RuAl on InGaP2(110) was studied in ML-r2SCAN meta-GGA, where its interface energy per unit area equals 0.73 J m-2.
Within ML-r2SCAN meta-GGA, CaBi2ZrO6 [R3] (remark: without LO-TO splitting) is found to have a highest optical phonon frequency at Γ of 646 cm-1.
Within ML-GW (G0W0@HSE06), Ag2HgSnSe4 [I-42m] is found to have a predicted band gap Eg of 0.45 eV.
Within ML-r2SCAN meta-GGA, a (210)-oriented Zn3ZrS5 surface [Pmn21] (from the bulk band edges) is found to have an ionization energy of 6.05 eV.
Within ML-r2SCAN meta-GGA, a (010)-oriented SrTaIn surface [Amm2] is found to have a work function of 3.03 eV.
Within ML-r²SCAN+U, Nd4O4S3 [Amm2] is found to have a G of 41.2 GPa.
SnAs2O6 [P21/c] was studied in ML-HSE06 hybrid DFT, where its ion-clamped dielectric constant equals 3.29.
ZrMo2 on Si(001), with segregated As was studied in ML-r²SCAN with HSE06 band edges (remark: this method failed a lab check), where its φBn equals 0.30 eV.